Output of a DFT surrogate for known or invented materials

Sr15B4N14 in P4 | ML-r²SCANh | predicted band gap 1.41 eV
monoclinic Li2Ni2SnO6 in C2/m, #12 | ML-r²SCAN+U | hole mass 2.74 m_e
orthorhombic RbSrI3(010) surface in Pnma, #62, from the bulk band edges | ML-HSE06 | ionization potential 6.40 eV
gallium arsenide channel with an amorphous Y0.7Zr0.3O1.65 dielectric | ML-r²SCAN with hybrid band edges (remark: a learned potential made the glass; this method failed a lab check) | electron barrier 1.83 eV
rhombohedral CdInPSe in R3m, #160, Cr replacing In, in the growth limit that most favours this defect | ML-r²SCAN+rVV10 with HSE06 band edges (remark: further charges may be stable) | formation energy with Fermi level in mid gap 1.69 eV
orthorhombic RbBaPS4 in Pnma, #62, for T = 300 K | ML-r²SCAN+rVV10 | isotopically pure lattice thermal conductivity 0.53 W/(m K)
BaMn(BO3)2 in R-3 | ML-r²SCAN+rVV10 | formation energy -2.66 eV/atom
monoclinic Sr4Si5Ge5N16 in Cm, #8 | ML-DD-RSH-CAM with spin-orbit coupling | predicted band gap 5.04 eV
AuCu/AlGaAs2(001) stack | ML-r²SCAN with HSE06 band edges (remark: this method failed a lab check) | electron barrier 1.04 eV
S71Ga12Sb10Ge7 glass | an ML model of a learned potential | density 3.02 g/cm³
monoclinic NaSbP2O8 in C2/m, #12 | ML-r²SCAN | predicted band gap 3.47 eV
C2 Ni5Ge3(100) on P-43m Cu3TaSe4(100) | ML-r²SCAN+rVV10 with HSE06 band edges (remark: this method failed a lab check) | electron barrier 1.05 eV